At the ML-r²SCAN with HSE06's shift level, amorphous Sn66Ga19Hf15 oxide (remark: a learned potential made the glass; this method failed a lab check) shows an estimated optical gap E$_{opt}$ from Tauc extrapolation of 2.76 eV.